Estimates for ideal, clean interfaces

We ran ML-predicted r2SCAN+rVV10 on Fm-3m Cu(100) on P63/mmc Ti2InN(10-10) and found that its work of separation is 1.88 J/m².
We ran ML-predicted r2SCAN+rVV10 on tetragonal TaP(001) grown on tetragonal AgAlS₂(101) (remark: this method failed a lab check: work of separation) and found that its work of separation is 2.64 J/m².
When cubic TaIr₃(100) grown on cubic ScF₃(110) is calculated with ML-predicted r2SCAN+rVV10 (remark: this method failed a lab check: work of separation), the work of separation is 1.46 J/m².
We ran ML-predicted r2SCAN+rVV10 on fluorite-type RaF₂(111) grown on rock-salt NaI(100) and found that its work of separation is 0.53 J/m².
When Fm-3m LaMg3(111) on Pm-3m ScPt(110) is calculated with ML-predicted r2SCAN+rVV10, the work of separation is 2.1 J/m².
When tetragonal Fe₂B(001) grown on tetragonal PdHg(101) is calculated with ML-predicted r2SCAN+rVV10, the work of separation is 2.84 J/m².
We ran ML-predicted r2SCAN+rVV10 on Im-3m Li(100) on P63/mmc VP(10-10) and found that its work of separation is 2 J/m².
When cubic YSe(100) grown on α-NdB₃O₆(101̄) is calculated with ML-predicted r2SCAN+rVV10 (remark: this method failed a lab check: work of separation), the work of separation is 0.78 J/m².
We ran ML-predicted r2SCAN+rVV10 on Pm-3m YAg(111) on Pnma ZrGe(010) and found that its work of separation is 2.32 J/m².
When cubic Mg₂Sn(110) grown on half-Heusler HoAuSn(110) is calculated with ML-predicted r2SCAN+rVV10, the work of separation is 1.99 J/m².
We ran ML-predicted r2SCAN+rVV10 on TaN(101̄0) [P6̄m2] grown on orthorhombic CsS(011) (remark: this method failed a lab check: work of separation) and found that its work of separation is 0.45 J/m².
We ran ML-predicted r2SCAN+rVV10 on Ba(110)/B-ended CuAl2-type Mo₂B(001) (remark: this method has passed no lab check, and failed one on pairs that react) and found that its work of separation is 2.2 J/m².
We ran ML-predicted r2SCAN+rVV10 on P-31c Ti3O(0001) on Pnnm CuSe2(101) and found that its work of separation is 4.37 J/m².
We ran ML-predicted r2SCAN+rVV10 on c-BN(110) grown on tetragonal HfO₂(101) and found that its work of separation is 1.23 J/m².
When P63/mmc Ti2GaC(10-10) on P63/mmc Er(0001) is calculated with ML-predicted r2SCAN+rVV10, the work of separation is 2.49 J/m².
We ran ML-predicted r2SCAN+rVV10 on rhombohedral InBO₃(101̄4) grown on monoclinic MgWO₄(110) and found that its work of separation is 1.33 J/m².